ML estimates for known or invented materials (not calculations)

A substitutional N impurity at the S site (N(S)) in ZnS (zinc sulphide) (space group #160) (in the growth regime where the defect forms most readily) was studied in ML-r2SCAN with HSE06 band edges (remark: further charges may be stable), where its formation energy with Fermi level in mid gap equals 1.47 eV.

IrInS3 (space group #160) was studied in ML-DD-r2SCANH with spin-orbit coupling, where its predicted band gap equals 1.69 eV.

Within ML-r2SCAN+rVV10, the CeAg2Te3(40-1) surface (space group #12) (from the bulk band edges) is found to have an ionization energy of 5.27 eV.

Within ML-DFT (PBEsol), Ta6Be6Fe3Co17Ir4Pt2 (space group P4mm) is found to have a shear modulus of 118 GPa.

a Zn3Cd gate on a-ZrO2, with 2 O/nm² at the interface was studied in ML-r2SCAN meta-GGA (remark: a learned potential made the glass), where its unrelaxed work of separation equals 1.97 J/m².

Sc4SbO3 (space group #166) was studied in ML-r2SCAN+rVV10, where its predicted band gap equals 0.00 eV.

Within ML-r2SCAN+rVV10, averaged at 300 K, Hf7Cu4S16 (space group #160) is found to have a mean hole mass of 0.98 mₑ.

Sr2FeO6Li6 (space group #14) was studied in ML-r2SCAN+U, where its hole mass equals 22.6 m_e.

the GaCuSrSeO6(1-21) surface (space group #2) was studied in ML-r2SCAN+U, where its ionization energy equals 5.22 eV.

Pd4Ni2In5 (space group P2/m) was studied in ML-r2SCAN meta-GGA, where its plasma frequency equals 4.91 eV.

Within ML-r2SCAN+U and HSE06, FeH2P2O7 (iron(II) dihydrogen diphosphate) (space group #15) is found to have a static dielectric constant of 6.06.

ScHf2Ga3N6 (space group C2/m) was studied in ML-r2SCAN meta-GGA, where its predicted band gap equals 0.36 eV.